According to ML-r2SCAN+rVV10 with HSE06 band edges, the Cs₂HgO₂(001)/AlSb(100) heterojunction has a CBM of Cs₂HgO₂ relative to AlSb of 1.18 eV.
At the ML-r2SCAN+rVV10 with HSE06 band edges level, the Ge(110)/CsAuCl₃(112) heterojunction shows a CBM of Ge relative to CsAuCl₃ of 0.65 eV.
At the ML-r2SCAN+rVV10 with HSE06 band edges level, P-3m1 La2O3(01-11) on P4/nmm SnO(001) shows a CBM of La₂O₃ relative to SnO of 3.08 eV.
According to ML-r2SCAN+rVV10 with HSE06 band edges, the ZnCN₂(110)/CaMg₂As₂(0001) heterojunction has a CBM of ZnCN₂ relative to CaMg₂As₂ of 0.63 eV.
At the ML-r2SCAN+rVV10 with HSE06 band edges level, the Sr₂Sn(001)/CuInO₂(011̄2) heterojunction, lattice match 2 shows a CBM of Sr₂Sn relative to CuInO₂ of 0.48 eV.
According to ML-r2SCAN+rVV10 with HSE06 band edges, the Lu₂O₃(100)/MgF₂(101) heterojunction has a CBM of Lu₂O₃ relative to MgF₂ of -0.61 eV.
According to ML-r2SCAN+rVV10 with HSE06 band edges, the SiC₂N₄(110)/rhombohedral Al₂O₃(112̄3) heterojunction has a CBM of SiC₂N₄ relative to Al₂O₃ of -2.48 eV.
According to ML-r2SCAN+rVV10 with HSE06 band edges, R3c ZnSnO3(11-20) on P-31m CaSb2O6(11-20) has a CBM of ZnSnO₃ relative to CaSb₂O₆ of -1.08 eV.